crystal; space group; system; theory; remark; result
SnPd5P2; Immm; neutral P vacancy, P-rich; ML-DFT-r2SCAN; -; formation energy E_f 1.0 eV
amorphous Cr58H42 at 1.718 g/cm³; -; -; ML-r²SCAN+rVV10; a learned potential made the glass; modulus of elasticity 106 GPa
Li₃Hf₄Ga₃C₅ (lithium hafnium gallium carbide); Cmcm; -; ML-r²SCAN+rVV10; -; estimated bandgap energy 0.0 eV
amorphous Te₀.₆₆Ge₀.₁₄Si₀.₁₂Sb₀.₀₈; -; -; ML-r²SCAN+rVV10; a learned potential made the glass; mass density (ρ) 5.1 g/cm³
WMo₄Ta₃Zr₃Hf(001) slab; Pmmm; -; ML-DFT-r2SCAN; -; specific surface energy 2.2 J/m²
Na2O; Fm-3m; Na migration by the vacancy mechanism, charge: 1, path: the easiest; ML-r²SCAN on a learned potential's paths; -; migration energy barrier 0.3 eV
AlP0.6875Sb0.3125/AlAs0.75P0.25 on GaP(001); -; -; ML-HSE06 with spin–orbit coupling; this method failed a lab check; CBO (AlAs₀.₇₅P₀.₂₅ relative to AlP₀.₆₈₇₅Sb₀.₃₁₂₅) 0.1 eV
Sb–InGaAs₂(001) interface; -; -; ML-DFT-r2SCAN; -; specific interfacial energy 0.5 J/m²
interface between W₃Re and HfO₂; -; -; ML-DFT-r2SCAN; "a learned potential made the glass; this method failed a lab check"; metal gate effective work function 3.9 eV
AcInNiO₄ (actinium indium nickel oxide); Fd3̄m; -; ML-HSE06 with spin-orbit coupling where it matters, over all directions; -; electron band mass 0.3 m_e
Fm-3m YSb(100) on Fm-3m Mg2Sn(110); -; -; ML-r²SCAN+rVV10; this method failed a lab check; work of separation 0.9 J/m²
La₀.₅Bi₀.₅Ga₀.₅Sc₀.₅O₃/KTa₀.₂₅Sb₀.₇₅O₃ (substrate: PrScO₃(001)); -; -; an ML model of a dielectric-dependent hybrid with spin–orbit coupling; this method failed a lab check; VBO (La₀.₅Bi₀.₅Ga₀.₅Sc₀.₅O₃ relative to KTa₀.₂₅Sb₀.₇₅O₃) 1.2 eV
CaRuIrP₂ (calcium ruthenium iridium phosphide); I4̄m2; -; ML-DFT-r2SCAN; -; Drude plasma energy ħΩ_p 3.9 eV
BaZnBO₃F; P6̄; silicon substituting for boron, under the most favorable growth conditions for the defect; ML-r²SCAN with HSE06 band edges; further charges may be stable; defect formation energy with EF halfway between the VBM and CBM 2.4 eV
B2HfO5; I41/amd; -; ML-DFT-r2SCAN; -; formation energy per atom -3.0 eV atom⁻¹
Ca-Ni-Ag compound Ca₅Ni₆Ag; C2; -; ML-DFT-r2SCAN; -; estimated bandgap energy 0.0 eV
SrPt₂AlGe (strontium platinum aluminum germanide); P4mm; -; ML-DFT-r2SCAN; -; G 29 GPa
Ag₂SiO₃; C2/c; -; ML-DFT-r2SCAN; -; ε∞ 4.2
SrBaGeSe₄(100) slab; P2₁/m; -; ML-r²SCAN+rVV10; -; specific surface energy 0.4 J/m²
AlAs₀.₁₂₅Sb₀.₈₇₅/In₀.₅₆₂₅Al₀.₄₃₇₅P (substrate: In₀.₈₇₅Al₀.₁₂₅As(001)); -; -; ML-HSE06 with spin–orbit coupling; this method failed a lab check; CBO (In₀.₅₆₂₅Al₀.₄₃₇₅P relative to AlAs₀.₁₂₅Sb₀.₈₇₅) -0.5 eV
In3AlSb4; C2; -; ML-DFT-r2SCAN; -; ε∞ 13
AuTe₂Cl; Cmcm; -; ML-HSE06+D3; -; estimated bandgap energy 0.0 eV
La₂Sc₅Fe₃N₁₀ (lanthanum scandium iron nitride); R3m; -; ML-DFT-r2SCAN; -; Drude plasma energy ħΩ_p 1.0 eV
interface between crystalline Pd₃Zr and ZrO₂, interfacial oxygen 4.5 nm⁻²; -; -; ML-DFT-r2SCAN; a learned potential made the glass; work of separation with slabs frozen at the interface geometry 4.1 J/m²
CoPd2Cu; R-3m; (0001) surface; ML-DFT-r2SCAN; -; ΔE_NH₃* (r2SCAN) -0.7 eV
MoK₂H₄O₂(022̄1) slab; R3; -; ML-r²SCAN+rVV10; -; specific surface energy 0.3 J/m²
Ta₃AsSe₂(0001) slab; P6̄2m; -; ML-r²SCAN+rVV10; -; specific surface energy 1.0 J/m²
K₂ZrOs₃O₁₂ (potassium zirconium osmium oxide); R3̄m; -; ML-DFT-r2SCAN; -; formation energy per atom -1.7 eV atom⁻¹
BiAgTi₂S₃O₃; R3; -; ML-r²SCAN, quasi-harmonic to first order; -; mean linear thermal expansion coefficient at 300 K from r2SCAN 11 ppm/°C
Y-Mn-Pt-Rh compound Y₂MnPt₇Rh₄; P3̄m1; -; ML-DFT-PBEsol; -; G 84 GPa
SrMg3Au2; P6/mmm; -; ML-DFT-r2SCAN; -; G 24 GPa
InGaAs₂ channel with an Y₀.₉Nb₀.₁O₁.₆ dielectric; -; -; ML-r²SCAN with hybrid band edges; "a learned potential made the glass; this method failed a lab check"; conduction band offset (Y₀.₉Nb₀.₁O₁.₆ minus InGaAs₂) 2.5 eV